Machine-learning estimates, not calculations

Formula	Theory	Remark	Work of separation [J m⁻²]
film of cubic HfN(100) on tetragonal Ba3SiO5(001)	estimated r2SCAN+rVV10	this method failed a lab check: work of separation	1.26
film of orthorhombic BiTi8O7(010) on cubic LaSe(100)	estimated r2SCAN+rVV10	-	1.55
film of tetragonal PdHg(110) on monoclinic XeF3(10-1)	estimated r2SCAN+rVV10	this method failed a lab check: work of separation	1.12
film of hexagonal TaSi2(0001) on cubic SrCl2(111)	estimated r2SCAN+rVV10	this method failed a lab check: work of separation	1.06
film of monoclinic Nb2Se3(10-1) on rhombohedral AlF3(01-12)	estimated r2SCAN+rVV10	this method failed a lab check: work of separation	0.25
film of C15 NdMg2(111) on monoclinic Ni3Sn4(100)	estimated r2SCAN+rVV10	-	2.87
film of orthorhombic HfTe5(010) on hexagonal Ru(0001)	estimated r2SCAN+rVV10	-	1.45
Pb(001) on Si3N4(10−10) (β-silicon nitride structure)	estimated r2SCAN+rVV10	this method failed its lab check	0.62